1. Rb2Na2LiAgSb2 (Cmcm, #63): ML-r2SCAN and r2SCAN+rVV10 ε(0) 12
2. BaCr2AsO10 (P-1): ML-r2SCAN ε(0) 9
3. AcTiO2N (Pnma, #62): ML-r2SCAN ε(0) 136
4. ordered Ba0.5Sr0.5AuSe1.5S0.5 (P1, #1): ML-r2SCAN and r2SCAN+rVV10 ε(0) 17
5. AgCrSe2 (R-3m): ML-r2SCAN ε(0) 18
6. HoBO3 (C2/c): ML-r2SCAN ε(0) 11
7. BaFe2Nb4O14 (P-1, #2): ML-r2SCAN+U and HSE06 ε(0) 12
8. Ga3Cu3Si3MoO15 (R3, #146): ML-r2SCAN+U, with HSE06's ε∞ ε(0) 10
9. La12Am8Ag5Au5O40 (C2/c, #15): ML-r2SCAN ε(0) 19
10. La2Y4N3Cl9 (Pmmn, #59): ML-r2SCAN and HSE06 ε(0) 12
11. Cs2RbInOsBr6Cl4 (Pnna, #52): ML-r2SCAN and r2SCAN+rVV10 ε(0) 6.4
12. V5Hf3O20 (P1, #1): ML-r2SCAN+U and HSE06 ε(0) 13
13. Y3MgInS7 (P63, #173): ML-r2SCAN ε(0) 17
14. Ba2GeRh4PbSe12 (P1, #1): ML-r2SCAN and r2SCAN+rVV10 ε(0) 21
15. FeB3O6 (C2/m, #12): ML-r2SCAN+U and HSE06 ε(0) 8
16. NaLa2HO3 (Immm, #71): ML-r2SCAN ε(0) 27
17. ordered Na1.5Li0.5SiSe3 (P21/c, #14): ML-r2SCAN and r2SCAN+rVV10 ε(0) 10
18. RhF3 (Fd-3m, #227): ML-r2SCAN ε(0) 4.6
19. Zn2AuGaSe4 (I-42m): ML-r2SCAN and r2SCAN+rVV10 ε(0) 12
20. NiAlTeO6 (Pc, #7): ML-r2SCAN+U, with HSE06's ε∞ ε(0) 12
21. PdCr2O4 (I41/amd, #141): ML-HSE06 ε(0) 11
22. La4AlGa3N8 (Pna21): ML-r2SCAN ε(0) 26
23. LaNb3O6 (P63/mcm): ML-HSE06 ε(0) 13
24. Al15Tl5W4O36 (P212121, #19): ML-r2SCAN ε(0) 15